Estimated by a model fitted to DFT

| Crystal | Symmetry | System | Theory | Result |
|---|---|---|---|---|
| baddeleyite-type HfO2 | - | Mn on Hf's site next to N on O's site | ML-predicted HSE06 | binding energy for Mn_Hf(+1) + N_O(+4) → Mn_Hf–N_O(+5) 0.57 eV |
| HfZrO4 | Pc | complex of a vacancy on the Zr sublattice and Y on the Hf sublattice at nearest-neighbour separation, an ordered alloy | surrogate HSE06 | binding energy (positive if they attract) (Fermi level at the host's own trapped hole's level) 1.2 eV |
| monoclinic ZrO2 | - | Ba substituting for Zr next to a H_i interstitial | ML-predicted HSE06 | binding energy when E_F lies at the conduction band's bottom 0.13 eV |
| α-Al2O3 | R-3c | complex of carbon in place of one oxygen atom and an O_i interstitial | ML-HSE06 | binding energy (positive if they attract) (C_O(0) + O_i(0) → C_O–O_i(0)) 3.3 eV |
| alpha-quartz GeO2 | - | interstitial F and C substituting for Ge on neighbouring sites | ML-HSE06 | binding energy with the Fermi level at the host's own trapped hole's level 0.91 eV |
| alpha-quartz SiO2 | P3221 | 1NN complex of interstitial N with S substituting for O | ML-predicted HSE06 | binding energy for all-neutral constituents 0.66 eV |
| zinc-blende GaAs | - | complex of Al at a Ga site and a Ga vacancy | ML-predicted HSE06 | neutral-state association energy 0.03 eV |
| bixbyite Y2O3 | - | Ca at a site normally held by Y next to a single Ti atom replacing Y | ML-HSE06 | binding energy for all-neutral constituents 3.6 eV |
| β-Ga2O3 | - | Te on O's site next to a vacancy of O | ML-estimated HSE06 | binding energy with the Fermi level at the host's own trapped hole's level -1.37 eV |
| wurtzite GaN | P63mc | nearest-neighbour configuration of the N_i defect and P on the Ga sublattice | surrogate HSE06 | defect-pair binding energy for P_Ga(+2) + N_i(-1) → P_Ga–N_i(+1) 2.54 eV |